Estimates, from a fitted model

# ML-estimated volume per atom V₀ [Å³]
Ga₀.₉Al₀.₁N (gallium aluminum nitride): 11.42
Er-Sn-Cu compound ErSn₂Cu₂: 19.77
Ag₂As₂C₄H₁₀NO₇ (P-1): 10.68
CaLa3Al3FeSe11: 25.3
Sr₀.₆₀₄Mn₀.₂₅₂₅Ti₀.₇₅₇₅Eu₀.₃₈₇O₂.₉₇: 12.16
CaGeHg: 23.1
AsSm₅Te₅: 31.8
Hf-Ni-Au compound Hf₂Ni₂₁Au₆: 12.62
Ga2SiGeS6: 22.1
V-Ga-Au compound VGaAu₂: 15.74
Ca₂Mg₂RhF₁₂ (calcium magnesium rhodium fluoride): 13.12
Ga₂Ge₃Li₂O₁₀: 11.13
ClO₄PSr₂ (Pbcm): 15.96
Na₂NiH₄ (sodium nickel hydride): 11.35
CsSb₄Te₆: 35.0
Al-Co-Ga-Yb compound Al₂.₅CoGa₂.₅Yb: 16.63